Estimated by a model fitted to DFT

Task: estimate the ML-predicted HSE06 result for the nearest-neighbour pair of Ti occupying one C site and a single C atom replacing Si in 4H-SiC [P63mc] (remark: shallow levels aren't counted).
Answer: E(+2/+1) − E_VBM 0.54 eV